ML-r²SCAN+rVV10 predicts that I4/mcm CuAl2(110) on F-43m ZnS(100) (remark: this method failed a lab check) has a work of separation of 1.2 J m-2.
ML-r2SCAN gives a (110)-oriented surface of AgCu [#221] a surface energy per unit area of 1.2 J m-2.
ML-r2SCAN gives a (10-12)-oriented surface of La6Gd4Ti2Cu2C7 [#164] a surface energy per unit area of 0.9 J m-2.
ML-r²SCAN+U+rVV10 gives CuAg10PtBr16 [#13] a predicted energy gap of 0.0 eV.
ML-r2SCAN gives ScZn12Ni4Rh [C2/c] a G of 45 GPa.
ML-HSE06 gives Ba3InP [#12] a predicted energy gap of 0.0 eV.
ML-r2SCAN gives the (010) surface of BaTa4SnO12 [P2/c] a surface energy per unit area of 0.7 J m-2.
ML-r²SCAN with hybrid band edges gives Ge0.9Sc0.1O1.95 deposited on 4H-SiC (remark: a learned potential made the glass; this method failed a lab check) a conduction band offset ΔE_c (positive if lower in 4H-SiC) of 0.1 eV.
ML-r²SCAN with HSE06 band edges predicts that indium substituting for germanium in BaGe2 [#62] (in the growth that favours it most) (remark: further charges may be stable) has a defect formation enthalpy with the Fermi energy at midgap of 0.7 eV.
ML-r2SCAN gives a (001)-oriented surface of Sc3PdGa2 [#123] a work function Φ of 4.0 eV.
an ML model of the study of adsorption in HSE06+D4 (starting from r²SCAN's structures) predicts that a (130)-oriented surface of Cu2ZnTiTeSe3 [#8] has an adsorption energy of sulfur from HSE06 with the D4 dispersion correction of -0.2 eV.
ML-r2SCAN predicts that amorphous SiO2/HfO2 with a mixed-oxide dipole layer (50% Th, 50% Sr) (remark: a learned potential made the glass; this method failed a lab check; the HfO2 is largely crystalline) has a ΔV_T of -0.81 V.